Estimates for ideal, clean interfaces

According to ML-estimated r2SCAN+rVV10, cubic CdS(100) on top of cubic CdSe(110) has a W_sep of 0.6 J/m^2.
At the ML-estimated r2SCAN+rVV10 level, CrSb(10-10) on top of ZnAl2O4(110) (remark: this method failed a lab check: work of separation) shows a W_sep of 1.2 J/m^2.
According to ML-estimated r2SCAN+rVV10, LaRu2(110) on top of Ir3Ge7(110) has a W_sep of 3.3 J/m^2.
At the ML-estimated r2SCAN+rVV10 level, hexagonal Co(10-11) on top of RbAlF4(001) (remark: this method failed a lab check: work of separation) shows a W_sep of 0.2 J/m^2.
According to ML-estimated r2SCAN+rVV10, Fm-3m PbTe(110) on Fm-3m NaCl(100) has a W_sep of 0.3 J/m^2.
At the ML-estimated r2SCAN+rVV10 level, Hf(0001) on top of hexagonal CuAlO2(10-10) (remark: this method failed a lab check: work of separation) shows a W_sep of 2.7 J/m^2.
At the ML-estimated r2SCAN+rVV10 level, Cu(100) on top of NdZn(111) shows a W_sep of 2.7 J/m^2.
According to ML-estimated r2SCAN+rVV10, Os(0001) on top of Ag4SiO4(110) (remark: this method failed a lab check: work of separation) has a W_sep of 2.3 J/m^2.
At the ML-estimated r2SCAN+rVV10 level, Fm-3m LaSb(100) on R-3m HgIn(11-20) shows a W_sep of 0.9 J/m^2.
According to ML-estimated r2SCAN+rVV10, NaInS2(10-14) on top of Bi2Se3O10(100) has a W_sep of 0.4 J/m^2.
At the ML-estimated r2SCAN+rVV10 level, P-421c Pd4S(001) on C2/c Ba2ZnO3(001) (remark: this method failed a lab check: work of separation) shows a W_sep of 1.5 J/m^2.
At the ML-estimated r2SCAN+rVV10 level, NbSb2(001) on top of Sr3BiN(110) (remark: this method failed a lab check: work of separation) shows a W_sep of 1.1 J/m^2.
According to ML-estimated r2SCAN+rVV10, tetragonal YSi2(001) on top of MgAu(100) has a W_sep of 2.4 J/m^2.
According to ML-estimated r2SCAN+rVV10, cubic TaN(100) on top of KZnF3(100) (remark: this method failed a lab check: work of separation) has a W_sep of 1.5 J/m^2.
According to ML-estimated r2SCAN+rVV10, HoHg(110) on top of TaRuSb(110) (remark: this method failed a lab check: work of separation) has a W_sep of 2.8 J/m^2.
According to ML-estimated r2SCAN+rVV10, LaS(100) on top of YSb(100) has a W_sep of 0.8 J/m^2.
At the ML-estimated r2SCAN+rVV10 level, P63/mmc Mg(0001) on Fm-3m CeO2(110) (remark: this method failed a lab check: work of separation) shows a W_sep of 1.6 J/m^2.
At the ML-estimated r2SCAN+rVV10 level, ScNi2(111) on top of MnPt(110) shows a W_sep of 4 J/m^2.
According to ML-estimated r2SCAN+rVV10, PdCoO2(01-12) on top of Mg2SiO4(100) (remark: this method failed a lab check: work of separation) has a W_sep of 1.2 J/m^2.
At the ML-estimated r2SCAN+rVV10 level, SnO2(100) on top of Tl2PtCl6(100) shows a W_sep of 0.3 J/m^2.
According to ML-estimated r2SCAN+rVV10, HfN(100) on top of Sc5Si3(10-10) has a W_sep of 2.4 J/m^2.
At the ML-estimated r2SCAN+rVV10 level, LiB3O5(100) on top of YCrO3(100) shows a W_sep of 2 J/m^2.
According to ML-estimated r2SCAN+rVV10, P63/mcm Y5Ge3(10-10) on P4/nmm SrHBr(001) (remark: this method failed a lab check: work of separation) has a W_sep of 0.5 J/m^2.
At the ML-estimated r2SCAN+rVV10 level, NiSb(0001) on top of LaB6(111) shows a W_sep of 2.6 J/m^2.